# Properties predicted by machine learning for possibly hypothetical materials

When the (10-11) surface of Ag3BiTe3 (space group R-3) (from the bulk band edges) is calculated with ML-hybrid DFT (HSE06), the IP is 5.18 eV. We ran ML-r2SCAN+U on SrLaCoO4 (space group R3) and found that its effective mass (holes) is 3.9 m_0. We ran ML-r2SCAN on a learned potential's paths on diffusion of interstitial Ba in barium titanate (space group Pm-3m, cubic) (ion charge: 2, path: the easiest) and found that its migration barrier is 0.43 eV. When In$_{23}$Cu$_{3}$AgRh$_{15}$ (space group P-62m, hexagonal) is calculated with ML-DFT (r2SCAN), the shear modulus is 44.0 GPa. We ran ML-DFT (r2SCAN) on scandium thiophosphate(121) surface (space group I-4, tetragonal) and found that its E$_{surf}$ is 0.28 J m⁻². When the interface of GeSn (Sn content 6.25%) with SiGe (Ge content 6.25%), coherently strained to (001)-oriented Si is calculated with ML-HSE06 + spin-orbit coupling (remark: this method failed a lab check), the CBM of the second layer relative to the first layer is -0.32 eV. We ran ML-hybrid DFT (HSE06) on Sc$_{2}$Se$_{5}$O$_{13}$ (space group P-1, triclinic) and found that its high-frequency dielectric constant ε$_{∞}$ is 3.49. We ran ML-r2SCAN+rVV10 on a film of In(101) on Al-ended LiAlO$_{2}$(101) (remark: this method failed a lab check) and found that its interface separation energy is 0.91 J m⁻². When an I4/mmm ZrAl$_{3}$(001)/P4$_{2}$/mnm MnO$_{2}$(100) stack is calculated with ML-r2SCAN+rVV10 with HSE06 band edges (remark: this method failed a lab check), the n-type Schottky barrier height is 0.15 eV. When a Cmcm BaPd(010)/P-3m1 Hf$_{2}$N$_{2}$S(01-11) stack is calculated with ML-r2SCAN+rVV10 with HSE06 band edges (remark: this method failed a lab check), the n-type Schottky barrier height is 0.02 eV. We ran ML-r2SCAN+rVV10 on TlPbBr$_{3}$ (space group R3c, rhombohedral) and found that its heat of formation is -0.96 eV atom⁻¹. We ran ML-r2SCAN with HSE06 band edges on ZrCr2 on AlGaN2(0001) (remark: this method failed a lab check) and found that its n-type Schottky barrier height is 0.94 eV. We ran ML-DFT (r2SCAN) on ZrCu$_{3}$Pd$_{2}$Pt$_{16}$W$_{2}$ (space group P-6m2, hexagonal) and found that its bulk elastic modulus is 250 GPa. We ran ML-DFT (r2SCAN) on a dilute Ce dopant in nickel (space group Pm-3n, cubic) and found that its solution energy relative to the elemental solute is 0.98 eV. We ran ML-r2SCAN+D3 on a-Ge–Si–As–Se (16 at.% Ge, 12 at.% Si, 34 at.% As and 38 at.% Se) (remark: a learned potential made the glass) and found that its formation energy per atom (ΔE$_{f}$) is -0.10 eV atom⁻¹. When C$_{18}$H$_{12}$N$_{2}$O$_{6}$(010) surface (space group P-1, triclinic) is calculated with ML-RPBE, the ΔE_H (RPBE) is 0.30 eV. We ran an ML model of a dielectric-dependent hybrid + spin-orbit coupling on Ba0.5Pb0.5TiO3/YSc0.5In0.5O3 on GdScO3(001) (remark: this method failed a lab check) and found that its CBM of the second layer relative to the first layer is 3.00 eV. We ran ML-DFT (PBEsol) on NdRu2Ge2 (space group I4/mmm) and found that its heat of formation is -0.68 eV atom⁻¹. When Cd(0001) on HfO2(210) (polar orthorhombic hafnia structure) is calculated with ML-r2SCAN+rVV10 with HSE06 band edges, the n-type Schottky barrier height is 2.34 eV. When Tc$_{2}$GeO$_{6}$ (space group P-31m, trigonal) (temperature: 300) is calculated with ML-DFT (r2SCAN), the isotopically pure average lattice thermal conductivity at 300 K (r2SCAN, BTE) is 36 W/(m·K). We ran ML-DFT (r2SCAN) on Li$_{3}$BiSb$_{2}$Se$_{6}$ (space group P-1, triclinic) and found that its high-frequency dielectric constant ε$_{∞}$ is 10.3. When the Y$_{3}$Ni/ZrO$_{2}$ interface, with 7 O/nm² at the interface is calculated with ML-DFT (r2SCAN) (remark: a learned potential made the glass; this method failed a lab check), the effective work function of the metal on the dielectric is 3.51 eV. When 1L-PdSe$_{2}$/Sb(01-12) is calculated with ML-r2SCAN+rVV10, the rigid work of separation is 0.36 J m⁻². We ran ML-r2SCAN+U on a learned potential's paths on v$_{O}$ migration in BaCrP$_{2}$O$_{7}$ (space group P-1, triclinic) (path: the easiest) and found that its migration barrier is 0.83 eV.